Rough figures, taken from calculations and perturbed at random

wurtzite AlN (P63mc), nearest-neighbour configuration of one Zr atom in place of a host Al atom and one Zn atom in place of a host Al atom | approximate HSE06 (remark: at or just beyond a band edge in HSE06) | transition level above valence band (-1/-2) 5.8 eV
zircon, ZrSiO4, interstitial H paired with the H_i defect at nearest-neighbour distance | approximate HSE06 | ε(0/-2) − E_V 5.63 eV
α-GaN, complex of an interstitial H atom and substitutional Fe on the Ga site at nearest-neighbour separation | approximate HSE06 | transition level above valence band (+1/0) 1.66 eV
MgO (Fm-3m), vacancy left by a missing Mg atom and the F-on-O substitution side by side | approximate HSE06 | +2/+1 charge-state transition energy above the VBM 0.64 eV
β-Si3N4 (P63/m), C_Si substitution next to a vacancy on the N site | approximate HSE06 (remark: C_Si–v_N can rearrange into a lower defect) | +3/+1 level, VBM-referenced 0.38 eV
monoclinic HfO2, nearest-neighbour pair of Sn occupying one Hf site and a single N interstitial | approximate HSE06 | transition level above valence band (+1/0) 2.3 eV
cubic Sc2O3, vacant scandium site | approximate HSE06 (remark: the host may rearrange around v_Sc(+2); the host may rearrange around v_Sc(+1); a lower state of v_Sc(+2) may be missing) | +2/+1 thermodynamic level (from VBM) 1.04 eV
bulk 2H-WSe2, nearest-neighbour pair of the V_W defect and Mo at a site normally held by W | approximate HSE06 | position of the 0/-1 level above the VBM 0.3 eV
monoclinic ZrO2, interstitial H beside Cl on the O site | approximate HSE06 | location of ε(+2/0) above the valence band edge 3.96 eV
hexagonal La2O3 (P-3m1), N_O substitutional defect and Al substituting for La on neighbouring sites | approximate HSE06 (remark: Al_La–N_O(+5) may not be converged) | E(+5/+4) − E_VBM 1.23 eV
orthorhombic Si2N2O, missing N atom | approximate HSE06 (remark: v_N(+3) can rearrange into a lower defect; v_N can rearrange into a lower defect) | transition level for +3/+1 relative to the VBM 0.36 eV
quartz-type GeO2, Ge vacancy beside a Si_Ge substitution | approximate HSE06 (remark: Si_Ge–v_Ge(0) has rearranged away from the named sites; the host may rearrange around Si_Ge–v_Ge(0); the host may rearrange around Si_Ge–v_Ge(-2); Si_Ge–v_Ge can rearrange into a lower defect) | transition level for 0/-2 relative to the VBM 3.94 eV
rhombohedral LaAlO3, 1NN complex of the Mg_Al substitutional defect with the V_Al defect | approximate HSE06 (remark: the host may rearrange around Mg_Al–v_Al(0)) | (0/-2) level measured from the valence band maximum 0.88 eV
zinc-blende ZnTe, Al on Zn's site next to interstitial H | approximate HSE06 | transition level above valence band (+2/0) 0.47 eV
hafnon, HfSiO4, single N atom replacing O next to Ti substituting for Hf | approximate HSE06 | transition level above valence band (-1/-2) 5.11 eV
θ-Al2O3, nitrogen on the oxygen site paired with silicon at an aluminum site | approximate HSE06 | energy of the +2/+1 transition above the valence band top 0.28 eV
Hf0.5Zr0.5O2 in hafnia's polar orthorhombic form, with Hf and Zr in alternate (001) planes, Ta substituting for Hf beside La substituting for Hf | approximate HSE06 | transition level above valence band (-1/-2) 5.11 eV
cubic GaAs, single As vacancy with substitutional Sn on the Ga site as its nearest neighbour | approximate HSE06 (remark: Sn_Ga–v_As can rearrange into a lower defect) | +2/0 level, VBM-referenced 0.13 eV
fluorite CaF2, oxygen replacing a fluorine atom | approximate HSE06 (remark: the host may rearrange around O_F(+1)) | E(+1/0) − E_VBM 2.06 eV
SiGe, ordered as zinc blende (the real alloy is random), complex of B on the Si site and a missing Si atom | approximate HSE06 (remark: B_Si–v_Si(-3) can rearrange into a lower defect; B_Si–v_Si can rearrange into a lower defect) | -2/-3 thermodynamic level (from VBM) 0.9 eV
silicon, nearest-neighbour pair of interstitial Na and substitutional C on the Si site | approximate HSE06 (remark: the host may rearrange around C_Si–Na_i(-1)) | +1/-1 ionization level above the VBM 1.18 eV
C (Fd-3m), As at a site normally held by C and a single Al atom replacing C on neighbouring sites | approximate HSE06 | ε(+2/+1) − E_V 0.67 eV
anatase TiO2, Mg_Ti substitution | approximate HSE06 (remark: the host may rearrange around Mg_Ti(+1)) | transition level above valence band (+1/0) 0.79 eV
cubic Y2O3 (Ia-3), Zn at an Y site | approximate HSE06 (remark: some electrons of Zn_Y(-3) may be the host's own) | -1/-3 charge-state transition energy above the VBM 5.14 eV